Surrogate-model predictions

ML-r2SCAN+rVV10 predicts that the VNi₃(001)/NiGe(011) interface has an ideal work of separation of 3.53 J m⁻².
ML-r2SCAN+rVV10 gives the Cu(111)/NdHg(110) interface an ideal work of separation of 2.36 J m⁻².